To the reader: each result here is what a machine-learned model estimates the named functional would give, not a calculation or measurement. Some random noise has been added.

System: the nearest-neighbour pair of the Au interstitial and F on the Se sublattice in bulk 2H-WSe2; functional: surrogate HSE06; pair binding energy (energy of the isolated neutral defects minus that of the neutral pair): 1.2 eV.
This section concerns Sc on the In sublattice as a nearest neighbour of an empty In lattice site in InP, whose defect binding energy (pair and separate parts all uncharged, positive means bound) in surrogate HSE06 is 0.54 eV.
In surrogate HSE06, the pairing energy (isolated neutral defects minus neutral pair, positive if bound) associated with a single Si atom replacing S paired with the V_W defect at nearest-neighbour distance in bulk 2H-WS2 is 2.0 eV.
The binding energy for Ru at a site normally held by Te immediately neighbouring the V_Mo defect in monolayer MoTe2 (remark: all defects neutral), according to surrogate HSE06, is about 2.6 eV.
